orthorhombic Sr3CoRhO6 (space group Pmma) by ML-r2SCAN+U => relative change in magnetic moment per unit volumetric strain, (dM/M)/(dV/V) 0.15
monoclinic MnTi3O9 (space group C2/c) by ML-r2SCAN+U => relative change in magnetic moment per unit volumetric strain, (dM/M)/(dV/V) 0.44
hexagonal Ge6CuBi2 (space group P-62m) by ML-r²SCAN => relative change in magnetic moment per unit volumetric strain, (dM/M)/(dV/V) 2.61
orthorhombic CrFe2AlP2 (space group Pmc2_1) by ML-r²SCAN => relative change in magnetic moment per unit volumetric strain, (dM/M)/(dV/V) 2.62
orthorhombic Li8Zn3CuF16 (space group Imma) by ML-r²SCAN => relative change in magnetic moment per unit volumetric strain, (dM/M)/(dV/V) 0.00
orthorhombic BaLu2NiO5 (space group Immm) by ML-r2SCAN+U => relative change in magnetic moment per unit volumetric strain, (dM/M)/(dV/V) 0.06
tetragonal Sr32MgCu3 (space group I4/mmm) by ML-r²SCAN => relative change in magnetic moment per unit volumetric strain, (dM/M)/(dV/V) -0.03
orthorhombic MoRu6Ga5 (space group Cmmm) by ML-r²SCAN => relative change in magnetic moment per unit volumetric strain, (dM/M)/(dV/V) 5.76
tetragonal Ca2MnNbO6 (space group P4/mmm) by ML-r²SCAN => relative change in magnetic moment per unit volumetric strain, (dM/M)/(dV/V) 0.31
triclinic SrYMnS4 (space group P-1) by ML-r²SCAN => relative change in magnetic moment per unit volumetric strain, (dM/M)/(dV/V) 0.19
rhombohedral NaMgCrF6 (space group R3c) by ML-r2SCAN+U => relative change in magnetic moment per unit volumetric strain, (dM/M)/(dV/V) 0.03
rhombohedral Fe2SiC (space group R3m) by ML-r²SCAN => relative change in magnetic moment per unit volumetric strain, (dM/M)/(dV/V) 1.73